Neither calculated nor measured, every value below is a machine-learned model's estimate of what the named method would find. Some random noise has been added.

We consider substitutional selenium at the junction of K (bcc) and Si(111) (remark: an idealized interface), for which the surrogate r2SCAN dopant segregation energy is -2.9 eV.
For the complex formed when an interstitial boron atom joins a complex of one vacancy and two N on adjoining lattice sites in diamond-cubic germanium (remark: all defects neutral), surrogate HSE06 gives the interstitial trapping energy as about 3.98 eV.
According to surrogate r2SCAN, the dopant segregation energy (positive if the dopant prefers the semiconductor interior to every interface site) for an interstitial gold atom at the interface that Ge(110) forms with Y3Si5 (remark: an idealized interface) equals about -3.5 eV.
What does surrogate HSE06 give for the binding energy E_b for neutral pair from neutral constituents (positive means attraction) of a silicon-site vacancy complexed with a substitutional bromine impurity at the silicon site in zinc-blende SiGe (long-range-ordered alloy)? 2.6 eV.
The value we adopt for the surrogate r2SCAN interfacial dopant segregation energy of substitutional selenium on the Si site where Mo3Ge meets SiGe(110) (remark: an idealized interface) is -2.1 eV.
The surrogate HSE06 association energy for neutral pair from neutral constituents (energy cost of separating the pair) for the oxygen-fluorine pair (O_{i}–F_{As}) in zincblende AlAs is 3.9 eV.
In surrogate HSE06, the binding energy (positive = bound) for neutral pair from neutral constituents associated with the H_Ge-Ni_i complex in zinc blende Si0.5Ge0.5 (atomically ordered alloy) is 3.2 eV.
According to surrogate r2SCAN, the work of separation after relaxation for Na(110)/ZrO2(111) (baddeleyite type) with 0.62 ML of magnesium between film and substrate (remark: not checked against measurements) equals 0.6 J m⁻².
Density functional theory with surrogate HSE06 puts the stepwise interstitial binding energy for a single C3V defect in Ge with one copper atom in an interstitial position attached (remark: all defects neutral) at 3.6 eV.
Note that the surrogate HSE06 complex binding energy (neutral defects, positive if bound) for the As–Li complex (As(Ge)–Li(Si)) in zinc-blende SiGe (an ordered alloy) is 1.8 eV.
The surrogate r2SCAN prediction for the relaxed separation energy per unit area of the Mg(0001)/W-terminated CuAl2-structured W2B(001) boundary decorated with sulfur impurities at 3.2e14 cm⁻² (remark: not checked against measurements) is about 1.9 J m⁻².
For the N_Ge–Zn_i pair in Ge, surrogate HSE06 gives the binding energy (positive if they attract) (between neutral defects) as 2.9 eV.
The value we adopt for the surrogate HSE06 binding energy of the complex (energy cost of separating the pair) for neutral defects of the Be<sub>Si</sub>–Cr<sub>i</sub> complex in zinc-blende Si<sub>0.5</sub>Ge<sub>0.5</sub> (ordered alloy structure) is 2.2 eV.
The value we adopt for the surrogate HSE06 pair binding energy (> 0 is attractive) for neutral defects of vanadium at the Si position complexed with F at the C position in 3C-silicon carbide (F-43m) is about 1.2 eV.
The surrogate HSE06 result for the complex binding energy for neutral pair from neutral constituents (positive if bound) of a vacancy of O next to Mo on N's site in Si2N2O (Cmc21) is 3.0 eV.
Next is a pair of adjacent defects in 1L-WS2 comprising the manganese adatom and a single hafnium adatom, where surrogate HSE06 puts the binding energy (separated minus paired, all defects neutral) at 3.3 eV.
